bilayer Ta3I8 was studied in ML-r2SCAN+rVV10 (remark: this method failed a lab check), where its work of separation equals 0.251 J/m².
As2 Mg1 Te1 [I4̄2d, tetragonal] was studied in ML-r2SCAN, without spin-orbit coupling, over all directions, where its electron effective mass equals 0.36 electron masses.